Estimated by a model fitted to DFT

| crystal | theory | remark | work of separation [J/m²] |
|---|---|---|---|
| Ru(10-11) [P63/mmc] on top of PdHg(101) [P4/mmm] | surrogate r2SCAN+rVV10 | - | 3.33 |
| NaF(100) [Fm-3m] on top of AlTaO4(010) [Pbcn] | surrogate r2SCAN+rVV10 | - | 1.09 |
| Cu(111) [Fm-3m] on top of MgAl2C2(0001) [P-3m1] | surrogate r2SCAN+rVV10 | this method failed a lab check: work of separation | 2.03 |
| Fe3O4(110) [Fd-3m] on top of ZnRh2O4(110) [Fd-3m] | surrogate r2SCAN+rVV10 | this method failed a lab check: work of separation | 2.54 |
| HfSi(210) [Pnma] on top of KPrS2(0001) [R-3m] | surrogate r2SCAN+rVV10 | this method failed a lab check: work of separation | 0.29 |
| SrSn2As2(0001) [R-3m] on top of Mo3Ga(111) [Pm-3n] | surrogate r2SCAN+rVV10 | - | 2.13 |
| AgCl(100) [Fm-3m] on top of ZnSe2(100) [Pa-3] | surrogate r2SCAN+rVV10 | - | 0.49 |
| Fe(100) [Im-3m] on top of B(11-20) [R-3m] | surrogate r2SCAN+rVV10 | this method failed a lab check: work of separation | 3.8 |
| Pm-3m Fe4N(111) on Fd-3m PrMg2(111) | surrogate r2SCAN+rVV10 | - | 2.82 |
| Nb6C5(11-1) [C2/m] on top of Ta5B6(010) [Cmmm] | surrogate r2SCAN+rVV10 | - | 4.04 |
| R-3m Ti5Al2C3(0001) on R-3m B6O(10-11) | surrogate r2SCAN+rVV10 | this method failed a lab check: work of separation | 5.6 |
| B(10-11) [R-3m] on top of BaAgSb(0001) [P63/mmc] | surrogate r2SCAN+rVV10 | - | 0.9 |
| R-3m NaHoS2(0001) on P-3m1 Ge2As2Te5(0001) | surrogate r2SCAN+rVV10 | - | 0.32 |
| Pm-3m VTc(111) on P63/mmc MoTe2(0001) | surrogate r2SCAN+rVV10 | this method failed a lab check: work of separation | 1.63 |
| Pt2Ge3(001) [Pnma] on top of Cu2HgSiSe4(010) [Pmn21] | surrogate r2SCAN+rVV10 | this method failed a lab check: work of separation | 0.84 |
| ZrMo2O8(20-1) [C2/c] on top of GaSe(0001) [P-6m2] | surrogate r2SCAN+rVV10 | - | 0.25 |